ML-r²SCAN predicts that Mg3O4P2Se4(001) surface (P-1, triclinic) has an ionization energy of 6.08 eV. ML-PBE0 gives HInO (P2_1/c, monoclinic) an estimated bandgap of 2.82 eV.